K(110)/AlF3(01−12) (rhombohedral trifluoride type) stack; ML-r2SCAN+rVV10 with HSE06 band edges; electron injection barrier 1.5 eV